Approximate values from a learned model for real and hypothetical materials

amorphous yttrium calcium oxynitride (Y$_{0.87}$Ca$_{0.13}$O$_{0.957}$N$_{0.319}$) | ML-r²SCAN+rVV10 (remark: a learned potential made the glass) | density 4.79 g/cm³
amorphous Sn56W27Ge17 oxide | ML-r²SCAN+rVV10 (remark: a learned potential made the glass) | density 6.02 g/cm³
amorphous Ga37Sn31Mg16W16 oxide | ML-r²SCAN+rVV10 (remark: a learned potential made the glass) | density 5.81 g/cm³
amorphous Al$_{0.74}$Zr$_{0.22}$Sc$_{0.04}$O$_{1.61}$ | ML-r²SCAN+rVV10 (remark: a learned potential made the glass) | density 3.82 g/cm³
amorphous Al$_{0.52}$Si$_{0.44}$Y$_{0.04}$O$_{1.72}$ | ML-r²SCAN+rVV10 (remark: a learned potential made the glass) | density 2.78 g/cm³
amorphous Mo$_{0.45}$Co$_{0.31}$B$_{0.24}$ | ML-r2SCAN (remark: a learned potential made the glass) | density 9.04 g/cm³
amorphous Ge$_{0.43}$As$_{0.34}$Se$_{0.23}$ | ML-r²SCAN+rVV10 (remark: a learned potential made the glass) | density 4.91 g/cm³
amorphous silicon calcium boron oxynitride (Si$_{0.53}$Ca$_{0.29}$B$_{0.18}$O$_{1.219}$N$_{0.268}$) | ML-r²SCAN+rVV10 (remark: a learned potential made the glass) | density 2.62 g/cm³